Within ML-r2SCAN+rVV10, Po2PdRhS2 (space group Pm) is found to have an estimated band gap with spin-orbit coupling of 0.00 eV. Be4SiN4 (space group P-43m) was studied in ML-HSE06, where its birefringence equals 0.001. BaAg2SiSe2S2 (space group Fmm2) was studied in ML-r2SCAN+rVV10, where its hole mass (along c) equals 0.86 m_e. Within ML-r2SCAN+rVV10, Sb6MgTe8 (space group Fm-3m) is found to have a Debye temperature of 207 K. Within ML-r²SCAN, gold aluminum phosphide (AuAl3P2) (space group I4/mmm) is found to have a permittivity at 633 nm (ε2) of 12.1. Within ML-r2SCAN+U, gadolinium cobalt oxide (GdCo2O5) (space group Pbam) (calculated at 300 K) is found to have a lattice thermal conductivity in 100 nm grains of 8.0 W/(m K). Within ML-r²SCAN, intermetallic In2W2Au5 (space group P-1) is found to have a reflectance (650 nm) of 61.5 %. Within ML-r²SCAN, TaNb6Mo2 (space group C2/m) is found to have a permittivity at 633 nm (ε1) of -2.9.